SFePd4Ga2 (P4/mmm) | ML-DFT-r2SCAN | imaginary part of the interband dielectric function at 1.5 eV 23.4